Surrogate-model predictions

α-quartz SiO2, complex of Zn substituting for Si and a Si vacancy / estimated HSE06 (remark: shallow levels aren't counted) / transition level for 0/-1 relative to the VBM: 2.27 eV
hexagonal La2O3 [P-3m1], C atom occupying an O site next to a vacant O site / surrogate HSE06 (remark: shallow levels aren't counted) / (-2/-4) level measured from the valence band maximum: 5.24 eV
α-Al2O3, Si_O substitutional defect and substitutional N on the O site side by side / ML-HSE06 (remark: shallow levels aren't counted) / -2/-3 ionization level above the VBM: 5.48 eV
monoclinic HfO2 [P21/c], H atom at an interstitial site beside a Br atom occupying an O site / ML-HSE06 (remark: shallow levels aren't counted) / E(+2/0) − E_VBM: 3.78 eV
wurtzite BeO, beryllium vacancy beside lithium on the beryllium site / ML-HSE06 (remark: shallow levels aren't counted) / 0/-1 level, VBM-referenced: 1.71 eV
orthorhombic Si2N2O, Y_Si substitutional defect next to Cl at an interstitial site / ML-estimated HSE06 (remark: shallow levels aren't counted) / ε(+1/0) − E_V: 0.68 eV
zircon, ZrSiO4, Ti-on-Zr substitution next to a single O vacancy / ML-estimated HSE06 (remark: shallow levels aren't counted) / transition level for 0/-1 relative to the VBM: 4.01 eV
zinc-blende SiGe, Ag_Si-B_Si pair, an ordered alloy / ML-HSE06 (remark: shallow levels aren't counted) / ε(-2/-3) above the valence band maximum: 1.07 eV
zinc-blende GaP, single In atom replacing Ga directly beside the Be_i defect / ML-predicted HSE06 (remark: shallow levels aren't counted) / E(+2/0) − E_VBM: 1.23 eV
monoclinic ZrO2, nearest-neighbour pair of the V_Zr defect and N occupying one O site / ML-predicted HSE06 (remark: shallow levels aren't counted) / +4/+3 level relative to the VBM: 0.42 eV
wurtzite AlN, 1NN complex of Fe on the Al sublattice with the Ga_Al substitutional defect / ML-estimated HSE06 (remark: shallow levels aren't counted) / position of the +1/0 level above the VBM: 0.44 eV
hafnon, HfSiO4, Ga_Hf substitutional defect in the first coordination shell of Si on the Hf sublattice / estimated HSE06 (remark: shallow levels aren't counted) / thermodynamic charge transition level (-1/-2) from the valence band: 5.46 eV
β-Ga2O3, 1NN complex of an extra F atom between lattice sites with the F_O substitutional defect / estimated HSE06 (remark: shallow levels aren't counted) / +1/0 level relative to the VBM: 0.51 eV
rutile GeO2 [P42/mnm], complex of Sr at a Ge site and a Be interstitial / estimated HSE06 (remark: shallow levels aren't counted) / position of the +1/0 level above the VBM: 0.76 eV
bixbyite Y2O3, single Ba atom replacing Y immediately neighbouring the O_i defect / ML-estimated HSE06 (remark: shallow levels aren't counted) / E(+1/0) − E_VBM: 1.03 eV
wurtzite ZnO [P63mc], C on O's site next to Si on Zn's site / estimated HSE06 (remark: shallow levels aren't counted) / transition level above valence band (+2/+1): 0.61 eV
Hf0.5Zr0.5O2 in hafnia's polar orthorhombic form, with Hf and Zr in alternate (001) planes, single Mn interstitial next to the Ga-on-Zr substitution / estimated HSE06 (remark: shallow levels aren't counted) / ε(+1/0) referenced to the valence band edge: 3.07 eV
diamond cubic Si [Fd-3m], nearest-neighbor pair of palladium at a silicon site and germanium at a silicon site / ML-HSE06 (remark: shallow levels aren't counted) / transition level above valence band (0/-1): 0.94 eV
rutile TiO2 [P42/mnm], nearest-neighbour pair of Si occupying one Ti site and substitutional In on the Ti site / ML-estimated HSE06 (remark: shallow levels aren't counted) / +1/0 ionization level above the VBM: 0.43 eV
c-BN, iron atom at an interstitial site beside magnesium in place of one boron atom / surrogate HSE06 (remark: shallow levels aren't counted) / E(0/-1) − E_VBM: 4.93 eV
C [Fd-3m], first-neighbour pair formed by Sn on the C sublattice and Te on the C sublattice / ML-estimated HSE06 (remark: shallow levels aren't counted) / thermodynamic +2/+1 level above the valence band: 2.53 eV
wurtzite GaN, F on the N site next to Sr replacing a Ga atom / ML-estimated HSE06 (remark: shallow levels aren't counted) / location of ε(+1/-1) above the valence band edge: 3.04 eV
c-In2O3, S on O's site next to interstitial Na / ML-predicted HSE06 (remark: shallow levels aren't counted) / +3/+1 thermodynamic level (from VBM): 1.24 eV
CaF2 [Fm-3m], interstitial K beside Zr on the Ca site / ML-predicted HSE06 (remark: shallow levels aren't counted) / +1/0 charge-state transition energy above the VBM: 8.55 eV
4H-SiC, one Al atom in place of a host C atom next to the Be-on-Si substitution / estimated HSE06 (remark: shallow levels aren't counted) / +1/0 level, VBM-referenced: 0.76 eV
bulk 2H-MoS2, Nb substituting for Mo in the first coordination shell of Ni at an interstitial site / ML-estimated HSE06 (remark: shallow levels aren't counted) / thermodynamic 0/-1 level above the valence band: 1.2 eV
β-Si3N4 [P63/m], substitutional Li on the Si site and an interstitial O atom side by side / estimated HSE06 (remark: shallow levels aren't counted) / ε(+1/0) referenced to the valence band edge: 0.42 eV
CuAu-I ordered InGaAs2, Mo-on-Ga substitution in the first coordination shell of substitutional Al on the Ga site, an ordered alloy / ML-estimated HSE06 (remark: shallow levels aren't counted) / position of the +1/0 level above the VBM: 0.48 eV
rutile SnO2, Ta on Sn's site next to interstitial Cu / ML-predicted HSE06 (remark: shallow levels aren't counted) / transition level for +3/+2 relative to the VBM: 1.1 eV
zinc-blende GaAs, first-neighbour pair formed by one Se atom in place of a host As atom and Si at a site normally held by Ga / ML-predicted HSE06 (remark: shallow levels aren't counted) / +2/0 ionization level above the VBM: 1.11 eV
InGaZnO4 [P2/m], 1NN complex of substitutional N on the O site with Ti on the Zn sublattice, an ordered alloy / ML-predicted HSE06 (remark: shallow levels aren't counted) / ε(+2/+1) referenced to the valence band edge: 0.73 eV
bulk 2H-WS2, first-neighbour pair formed by the Nb-on-W substitution and one Ga atom in place of a host W atom / estimated HSE06 (remark: shallow levels aren't counted) / -1/-2 charge-state transition energy above the VBM: 0.72 eV